Output of a DFT surrogate for real and hypothetical materials (not calculations):

When CaSbAs2P2 [Pmc21] is calculated with ML-DFT-HSE06, the estimated electronic band gap is 0.03 eV.

We ran ML-DFT-HSE06 on Cl8 K2 Na1 Tc1 [P2/m] and found that its estimated electronic band gap is 0.95 eV.

We ran ML-DFT-HSE06 on ZnCoMo6S8 [P1] and found that its estimated electronic band gap is 0.90 eV.

When Ba7 Bi8 Br2 Ga1 Ir11 O47 [R-3m] is calculated with ML-DFT-HSE06, the estimated electronic band gap is 0.13 eV.